Properties predicted by machine learning for materials that may not exist (not calculations)

[ML-DFT-r2SCAN] Y3RhIn3Ge2 [P-62m]: ρλ product along the best axis = 28.3 ×10⁻¹⁶ Ω m²